At the ML-DFT-HSE06 level, silicon scandium lanthanum oxynitride glass (Sc/(Si+Sc+La) = 0.03, La/(Si+Sc+La) = 0.03, N/(N+O) = 0.22) (remark: a learned potential made the glass) shows a predicted gap with tail states of 4.62 eV.
According to ML-DFT-HSE06, Ti<sub>0.4</sub>Y<sub>0.38</sub>Ga<sub>0.22</sub>O<sub>1.7</sub> glass (remark: a learned potential made the glass) has a predicted gap with tail states of 4.43 eV.
At the ML-r2SCAN+D3 level, Si<sub>0.08</sub>As<sub>0.34</sub>Te<sub>0.58</sub> glass (remark: a learned potential made the glass) shows a predicted gap without tail states of 1.08 eV.
At the ML-DFT-r2SCAN level, amorphous Sb oxynitride with 5% N (remark: a learned potential made the glass) shows a predicted gap with tail states of 2.14 eV.
According to ML-DFT-r2SCAN, Al<sub>0.42</sub>Si<sub>0.32</sub>Ta<sub>0.2</sub>Sr<sub>0.06</sub>O<sub>1.83</sub> glass (remark: a learned potential made the glass) has a predicted gap with tail states of 3.94 eV.
According to ML-r2SCAN+D3, Ge<sub>0.28</sub>Se<sub>0.24</sub>S<sub>0.48</sub> glass (remark: a learned potential made the glass) has a predicted gap without tail states of 2.16 eV.
At the ML-DFT-HSE06 level, amorphous Sb18As10Te42S30 (remark: a learned potential made the glass) shows a predicted gap without tail states of 1.45 eV.
According to ML-DFT-r2SCAN, amorphous Si71Al23La6 oxynitride with 22% N (remark: a learned potential made the glass) has a predicted gap with tail states of 3.53 eV.
At the ML-DFT-HSE06 level, amorphous Sb56Sc44 oxynitride with 7% N (remark: a learned potential made the glass) shows a predicted gap with tail states of 3.50 eV.
According to ML-DFT-HSE06, Ga<sub>0.19</sub>Ge<sub>0.17</sub>Si<sub>0.11</sub>Te<sub>0.47</sub>Se<sub>0.06</sub> glass (remark: a learned potential made the glass) has a predicted gap without tail states of 1.65 eV.
According to ML-DFT-HSE06, amorphous S-As-Ge (35 at.% As and 17 at.% Ge, balance S) (remark: a learned potential made the glass) has a predicted gap without tail states of 2.41 eV.
According to ML-DFT-r2SCAN, silicon yttrium aluminum oxynitride glass (Y/(Si+Y+Al) = 0.35, Al/(Si+Y+Al) = 0.13, N/(N+O) = 0.27) (remark: a learned potential made the glass) has a predicted gap with tail states of 3.64 eV.